Surrogate-model predictions

| compound | symmetry | system | method | remark | result |
|---|---|---|---|---|---|
| bixbyite In2O3 | Ia-3 | Br on O's site next to S on O's site | ML-predicted HSE | - | association energy (energy released on pairing) for (Br_O–S_O)^{3+} from Br_O^{1+} + S_O^{2+} -0.23 eV |
| alpha-quartz germanium dioxide | No. 152 | Ge-site Ca adjacent to an O-site vacancy | estimated HSE | - | association energy (energy released on pairing) for neutral pair from neutral constituents 4.19 eV |
| zirconia | No. 137 | C diffusing interstitially, tetragonal, doubly negative | ML-r²SCAN | - | migration barrier 1.65 eV |
| cubic calcium fluoride | - | F-site S adjacent to Ca-site Sn | ML-estimated HSE | shallow levels aren't counted | ε(2-/3-) − E_v 8.84 eV |
| 4H-silicon carbide | No. 186 | C-site O adjacent to Si-site Ta | estimated HSE | shallow levels aren't counted | E_c − ε(0/1-) 0.29 eV |
| alpha-alumina | - | Al-site Ba adjacent to Al-site Be | ML-predicted HSE | - | association energy (energy released on pairing) for (Ba_Al–Be_Al)^{0} from Ba_Al^{0} + Be_Al^{0} 1.79 eV |
| hafnium oxide | No. 29 | Hf-site Sc adjacent to O-site Se | ML-estimated HSE | shallow levels aren't counted | ε(3+/1+) − E_v 1.34 eV |
| IGZO | No. 10 | Ga-site W adjacent to a Na interstitial defect, ordered alloy phase | surrogate HSE | shallow levels aren't counted | ε(4+/3+) − E_v 1.69 eV |